Q: What does ML-HSE06 give for SnTeS2 [C2/m]?
A: The estimated E_g is 0.00 eV.

Task: estimate the ML-GW (G0W0 from HSE06) result for K8SrCaW4ReO20(SbO4) [P1].
Answer: estimated E_g 6.66 eV

Task: estimate the ML-HSE06 result for Cu3SeS2 [P-3m1].
Answer: estimated E_g 0.00 eV

Task: estimate the ML-HSE06 result for Fr2SiCl6 [Fm-3m].
Answer: estimated E_g 4.61 eV

Task: estimate the ML-HSE06 result for Ca5Au4Bi [P4/mmm].
Answer: estimated E_g 0.00 eV

Q: What does ML-HSE06 give for LiGeSe2 [R-3m]?
A: The estimated E_g is 0.00 eV.

Task: estimate the ML-HSE06 result for Ni3AsPO8 [P2_1/c].
Answer: estimated E_g 4.56 eV

Q: What does ML-HSE06 give for Sc8As6Se [P4bm]?
A: The estimated E_g is 0.00 eV.

Q: What does ML-HSE06 give for BaSr(SeO3)2 [R-3]?
A: The estimated E_g is 5.57 eV.

Task: estimate the ML-HSE06 result for NaPtAsS2 [Cmc21].
Answer: estimated E_g 1.58 eV

Q: What does ML-GW (G0W0 from r²SCAN) give for Cs2ZnSnS4 [Pmn2_1]?
A: The estimated E_g is 4.00 eV.

Q: What does ML-DD-r²SCANH with spin-orbit coupling give for SrLaAgTe2S [Cmcm]?
A: The estimated E_g is 1.78 eV.

Task: estimate the ML-HSE06 result for Ca3H12C26S6N22 [Amm2].
Answer: estimated E_g 2.55 eV

Q: What does ML-HSE06 give for Rb4Np3Cd2Bi2O18 [Pc]?
A: The estimated E_g is 2.28 eV.

Q: What does ML-HSE06 give for Sr7Ta3O15 [P1]?
A: The estimated E_g is 2.39 eV.

Task: estimate the ML-HSE06 result for V14H13CoNO7 [P-1].
Answer: estimated E_g 1.10 eV